This document contains no calculations or measurements, only machine-learned estimates of what each named method would give. Some random noise has been added.

Note on B at an interstitial site adjacent to the Al-on-Zn substitution in zinc-blende ZnSe: pairing energy (isolated neutral defects minus neutral pair, positive if bound) with ML-HSE06 is 1.08 eV.
Here the pairing energy (isolated neutral defects minus neutral pair, positive if bound) for O occupying one As site as a nearest neighbour of one N atom in an interstitial position in GaAs (F-43m) is given by ML-HSE06 as 1.7 eV.
Turning to Si at a site normally held by O and the Si_O substitutional defect on neighbouring sites in bixbyite Y2O3, the ML-HSE06 complex binding energy (sum of the two neutral formation energies minus that of the neutral pair) amounts to 0.1 eV.
In this work, the binding energy (drop in energy from two distant neutral defects to one neutral pair) for Se substituting for S directly beside N on the S sublattice in monolayer MoS2 at the ML-HSE06 level is 0.6 eV.
